Every entry in this file is a machine-learned estimate of what the listed functional would return, not a calculated or measured result. Some random noise has been added.

Within the ML-r2SCAN meta-GGA approximation, the relaxed work of separation (cost per unit area of detaching the film, with the impurity on the more favourable face) for Zr-terminated CaZrO₃(010) covered first with a sheet density of 1.0e15 S atoms per cm² and then with Nb(110) (remark: not checked against measurements) takes the value about 0.3 J m⁻².
Question: For Ag(111) on RuO₂(110) with 1/4 ML of S trapped beneath the film (remark: not checked against measurements), what is the work of adhesion (energy per area to part the interface into relaxed surfaces, leaving the impurity where the energy is lower) in ML-r2SCAN meta-GGA? Answer: 0.77 J m⁻².
With exchange and correlation described by ML-r2SCAN+rVV10, the relaxed separation energy per unit area for Nb(110) on Ti-terminated Ti₅Si₃(0001) with 2.8e14 S atoms per square centimetre trapped beneath the film (remark: this method has passed no lab check, and failed one on pairs that react) is about 2.9 J m⁻².
If you need the relaxed adhesion energy (work per area to split the interface, minimized over which surface keeps the impurity) for Pd(001) on Y₂SiO₅(-111) with Mn at 0.44 monolayer coverage between them (remark: this method failed a lab check: a work of adhesion's change between two substrates), ML-r2SCAN+rVV10 gives 1.70 J m⁻².
Applied to the Cd(0001)/HfC(001) boundary decorated with a sheet density of 2.8e14 N atoms per cm² (remark: this method has passed no lab check, and failed one on pairs that react), ML-r2SCAN+rVV10 gives the work of separation after relaxation as 1.3 J m⁻².
The short answer is that the ML-r2SCAN+rVV10 work of separation (relaxed, with the impurity staying on whichever surface gives the lower energy) for NiAl(110)/Ti₂N(110) with 4.8 atoms/nm² of Al between film and substrate (remark: this method has passed no lab check, and failed one on pairs that react) is 2.84 J m⁻².
Checked the ML-r2SCAN+rVV10 relaxed work of separation (impurity left on the energetically preferred surface) for an interface holding H at an areal density of 11.8 nm^-2 between Cr(110) and CaF₂(111) (remark: this method failed a lab check: a work of adhesion's change between two substrates) and got 0.6 J m⁻².
For a system consisting of ZrSiO₄(100) coated with Ir(001), with F at an areal density of 4.2 nm^-2 at the boundary (remark: this method failed a lab check: a work of adhesion's change between two substrates), the ML-r2SCAN+rVV10 relaxed separation work (lower of the values for leaving the impurity on the film or on the substrate) is 1.5 J m⁻².
If you need the work of separation (relaxed, with the impurity staying on whichever surface gives the lower energy) for an interface holding Cl impurities at 1.1e15 cm⁻² between TiN(001) and TaN-terminated Ta₂N(11-21) (remark: this method has passed no lab check, and failed one on pairs that react), ML-r2SCAN+rVV10 gives 0.7 J m⁻².
